{"compound": "IrAg3Cl6", "space_group": "P-31c, trigonal", "method": "ML-r2SCAN+rVV10", "ΔEf [eV atom⁻¹]": -0.67}
{"compound": "ScYO3", "space_group": "Ibca, orthorhombic", "system": "substitutional F on the O site (F_O), growth conditions giving the lowest defect formation energy", "method": "ML-r2SCAN with HSE06 band edges", "remark": "further charges may be stable", "formation energy with the Fermi level at midgap [eV]": -1.50}
{"compound": "Fe2RhIr", "space_group": "I4/mmm", "method": "ML-DFT-r2SCAN", "bare plasma frequency ωpl [eV]": 4.17}
{"compound": "CaFe3", "space_group": "Pm-3m, cubic", "system": "interstitial Fe diffusion, path: the easiest", "method": "ML-r2SCAN on a learned potential's paths", "barrier height for migration [eV]": 0.44}
{"compound": "trigonal SiO2(01-11) on Li2PdO2(001)", "method": "ML-r2SCAN+rVV10", "remark": "this method failed a lab check", "work of separation W_sep [J/m²]": 1.77}
{"compound": "Sb(0001) on InTaO4(010) (wolframite structure)", "method": "ML-r2SCAN+rVV10", "remark": "this method failed a lab check", "work of separation W_sep [J/m²]": 0.47}
{"compound": "C8H30N4O24As2", "space_group": "P-1, triclinic", "method": "ML-r2SCAN+rVV10", "mh [m_e]": 19.7}
{"compound": "HfMg2OS3", "space_group": "Immm, orthorhombic", "method": "ML-DFT-r2SCAN", "mh [m_e]": 0.77}
{"compound": "RuRe3V12", "space_group": "Pm-3m, cubic", "method": "ML-DFT-PBEsol", "shear modulus μ [GPa]": 74}
{"compound": "W6V5Co", "space_group": "P-1", "method": "ML-DFT-r2SCAN", "bare plasma frequency ωpl [eV]": 3.97}
{"compound": "Ru3NdSBr13", "space_group": "P4/nmm, tetragonal", "system": "temp. 300 K", "method": "ML-r2SCAN+rVV10", "lattice thermal conductivity κl in the absence of isotopic disorder [W/(m K)]": 0.66}
{"compound": "HfCa2Te2As2O11", "space_group": "C2, monoclinic", "method": "ML-DFT-r2SCAN", "ε∞": 3.76}
{"compound": "Sn12AgIn3Se5S15", "space_group": "P21/c, monoclinic", "method": "ML-r2SCAN+rVV10", "bulk modulus B0 [GPa]": 36.2}
{"compound": "amorphous Sn55Ga36W9 oxide", "method": "ML-DFT-r2SCAN", "remark": "a learned potential made the glass", "DC dielectric constant": 13.6}
{"compound": "Sc2O3", "space_group": "Ia-3, cubic", "system": "substitutional Al on the Sc site (Al_Sc)", "method": "ML-r2SCAN with HSE06 band edges", "remark": "further charges may be stable", "(+1/0) thermodynamic transition level above the valence band edge [eV]": 0.65}
{"compound": "film of NbGa3 on AlSb(001)", "method": "ML-DFT-r2SCAN", "interfacial energy σ [J/m²]": 1.15}
{"compound": "Zn2BeNa3P3", "space_group": "Cmcm, orthorhombic", "method": "ML-DFT-r2SCAN", "total (electronic + ionic) dielectric constant": 14.5}
{"compound": "Ca4SeTe3", "space_group": "Pm-3m", "system": "(111) surface", "method": "ML-DFT-r2SCAN", "γ_surf [J/m²]": 0.65}
{"compound": "V2Fe4SrO12", "space_group": "P-3m1, trigonal", "method": "ML-r2SCAN+U", "ΔEf [eV atom⁻¹]": -2.12}
{"compound": "CuCa2O2F2", "space_group": "I4/mmm, tetragonal", "system": "temp. 300 K", "method": "ML-DFT-r2SCAN", "lattice thermal conductivity κl in the absence of isotopic disorder [W/(m K)]": 6.7}
{"compound": "Mg2GeO4(110) on an orthorhombic perovskite BaTiO3(010) substrate, fit 3", "method": "ML-r2SCAN+rVV10 with HSE06 band edges", "valence band step from BaTiO3 to Mg2GeO4 [eV]": -0.50}
{"compound": "Zn(0001) deposited on NaCl(001) (rock salt structure)", "method": "ML-r2SCAN+rVV10", "remark": "this method failed a lab check", "work of separation W_sep [J/m²]": 0.29}
{"compound": "Re", "space_group": "P63/mmc, hexagonal", "system": "isolated Co solute atom", "method": "ML-DFT-r2SCAN", "enthalpy of solution from the pure element [eV]": 0.26}
{"compound": "Ir2Co2Na", "space_group": "I4/mmm, tetragonal", "method": "ML-DFT-PBEsol", "ΔEf [eV atom⁻¹]": 0.18}